| Compound | Symmetry | Theory | Static dielectric constant |
|---|---|---|---|
| Na3Ba(CO3)2Cl | Fd-3 | ML-r2SCAN | 7 |
| Cs2K2PuHfCl12 | P-3m1 | ML-r2SCAN+rVV10 and HSE06 | 5.6 |
| Ca2SrMg6O12N2 | P-1 | ML-r2SCAN | 11 |
| FeSbO2Br | P21 | ML-r2SCAN+U and HSE06 | 14 |
| Bi4Te3Se3 | R3m | ML-r2SCAN and r2SCAN+rVV10 | 62 |
| Zr2GeMo6S24 | P2_1 | ML-r2SCAN+rVV10 | 9 |
| Co(ScF4)F | C2/c | ML-r2SCAN+U and HSE06 | 8 |
| Cu2ZnTiS4 | I-4 | ML-r2SCANh | 11 |
| RbSiIO6 | P6_322 | ML-r2SCAN | 7 |
| Zn(N3)F | P-6m2 | ML-PBE0 | 5.9 |
| InTeI | P2_1/c | ML-r2SCAN and r2SCAN+rVV10 | 10 |
| CoSiNi3O4F5 | P-1 | ML-r2SCAN+U and HSE06 | 9 |
| Si2Se3S | P3m1 | ML-r2SCAN and r2SCAN+rVV10 | 11 |
| Bi(NO3)3 | P21/c | ML-r2SCAN | 11 |
| Ta2Cu4Si2GeO15 | P3m1 | ML-r2SCAN+U and HSE06 | 12 |
| LaTa3N6 | P2_1/m | ML-r2SCAN | 132 |
| NdBiV2O8 | P1 | ML-r2SCAN | 25 |
| Rb2Pt3S4 | Fmmm | ML-r2SCAN and r2SCAN+rVV10 | 9 |
| LiMgIrO4 | Imma | ML-r2SCAN | 12 |
| Dy2Tc2O7 | P-1 | ML-r2SCAN and HSE06 | 20 |
| Y3TmFe4O12 | Pnma | ML-r2SCAN+U and HSE06 | 25 |
| Sc5GaTe8 | I-4 | ML-r2SCAN and r2SCAN+rVV10 | 40 |
| FeReO2F2 | C2/c | ML-r2SCAN+U and PBEsol+U | 13 |
| Na2Zn2Sn2O7 | Ama2 | ML-r2SCAN | 11 |